Calculated results with some random noise added

We ran approximate HSE on the O_C-Ti_Si associate in 4H-silicon carbide in No. 186 and found that its Eb (energy cost of separating the pair) for O_C[0] + Ti_Si[−] → (O_C–Ti_Si)[−] is 2.08 eV. When the Hf_Al-La_Al associate in corundum (aluminum oxide) is calculated with approximate HSE (remark: some electrons of Hf_Al–La_Al(-2) may be the host's own; the host may rearrange around Hf_Al–La_Al(-2); some electrons of Hf_Al(-2) may be the host's own), the Eb (energy cost of separating the pair) for Hf_Al[2−] + La_Al[0] → (Hf_Al–La_Al)[2−] is 1.04 eV.